Properties predicted by machine learning (not calculations)

RhTm4Te3O14 (Pmma), neutral vacancy on the O sublattice (VO), O-rich by ML-r²SCAN -> formation energy E_f 2.50 eV
amorphous S47Ge7P46 by ML-r²SCAN (remark: a learned potential made the glass) -> static k value 7.01
orthorhombic SnMgN2, Li-for-Mg substitution (LiMg) by ML-r2SCAN with HSE06 band edges (remark: further charges may be stable) -> ε(0/−) − Ev 0.75 eV
Al15Ti6La28N11 (Ibam) by ML-r²SCAN -> predicted Eg 0.00 eV